ML estimates for materials that may not exist (not first-principles results):

Within ML-BEEF-vdW, on RPBE's structures, the (10-10) surface of Cs3RbSi2Sb6Ir8 in P-31m is found to have a CH3 adsorption energy (BEEF-vdW) of 0.67 eV.